| Formula | Space group | System | Theory | Result |
|---|---|---|---|---|
| AuIn | P63/mmc | (11-22) surface | ML-RPBE | electron work function 4.07 eV |
| cubic LaHf$_2$O$_3$ | I-43m, No. 217 | - | ML-r²SCAN | G-modulus 80 GPa |
| monoclinic MgRu$_4$Ga$_{11}$ | P2/m, No. 10 | - | ML-r²SCAN | enthalpy of formation -0.35 eV/atom |
| tetragonal YNi$_4$Ge$_3$(001) surface | P4/mmm, No. 123 | - | ML-r2SCAN+rVV10 | electron work function 2.88 eV |